{"compound": "Zn(0001) on a MgAl2O4(001) substrate", "method": "ML-r2SCAN+rVV10 with HSE06 band edges", "n-SBH [eV]": 3.15}
{"compound": "Zn(0001) on a Sc2Si2O7(110) substrate", "method": "ML-r2SCAN+rVV10 with HSE06 band edges", "n-SBH [eV]": 1.71}
{"compound": "Sr(111) on LaGaO3(120) (orthorhombic perovskite structure)", "method": "ML-r2SCAN+rVV10 with HSE06 band edges", "n-SBH [eV]": 1.53}
{"compound": "Cd(0001) on an α-cristobalite-type SiO2(111) substrate", "method": "ML-r2SCAN+rVV10 with HSE06 band edges", "n-SBH [eV]": 4.55}